InxAl1−xP (x = 0.875)/ZnxCd1−xSe (x = 0.5) heterostructure on AlAs(110) by ML-HSE06+SOC (remark: this method failed a lab check) → electron barrier from the first layer into the second layer -0.3 eV
hexagonal V3As3Pb10Cl2O24 [P63/m] by ML-r2SCAN → conduction-band effective mass 3 mₑ
(SiO2)0.839(Sc2O3)0.075(MgO)0.086 glass by ML-r2SCAN (remark: a learned potential made the glass) → formation energy -3.0 eV/atom
cubic Si3N4 [Fd-3m], S_{Si} defect by ML-r2SCAN with HSE06 band edges (remark: further charges may be stable) → trap level Et − Ev (+1/0) 2.6 eV
tetragonal IrPd4Ag5 [P4/mmm] by ML-r2SCAN → bulk modulus 150 GPa
BaCd gate on ZrO2, with 4.5 interfacial O atoms per nm² by ML-r2SCAN (remark: a learned potential made the glass; this method failed a lab check) → effective metal work function 3.6 eV
hexagonal NbSe2 (0001) contact to monoclinic Zn2V2O7 (111) by ML-r2SCAN+rVV10 with HSE06 band edges (remark: this method failed a lab check) → Ec − EF at the interface 1.2 eV
monoclinic Y5Ge2BO13(001) surface [Pm] by ML-r2SCAN → specific surface energy 1.1 J m⁻²